ML-r2SCAN+rVV10 with HSE06 band edges gives the Sn (101)/monolayer WSi2N4 contact (remark: this method failed a lab check) a barrier height Φ_Bn of 1.09 eV.

ML-r2SCAN with hybrid band edges predicts that the amorphous Hf0.8Si0.2O1.22N0.52–Ga2AsP interface (remark: a learned potential made the glass; this method failed a lab check) has a conduction band offset (insulator minus the semiconductor) of 1.31 eV.

ML-r2SCAN+U and PBEsol+U gives monoclinic Mn2SnPdF8 [C2/c] a high-frequency dielectric constant ε_∞ of 3.32.

ML-r2SCAN gives cubic DyRh3B [Pm-3m] (remark: 4f levels left out) an estimated bandgap energy of 0.00 eV.